Learned estimates of DFT results for materials that may not exist

Calculations on PtAgIn2 (space group Imm2) with ML-r²SCAN yield a bulk modulus K of 105 GPa. Calculations on Gd10Lu3Sc3O24 (space group P-1) with ML-r²SCAN yield a bulk modulus K of 155 GPa. Calculations on Y2ScPtCo2In3 (space group Amm2) with ML-r²SCAN yield a bulk modulus K of 93 GPa. With ML-r2SCAN+rVV10, we obtain for CoAl2Se4 (space group I-42m) a bulk modulus K of 45.4 GPa.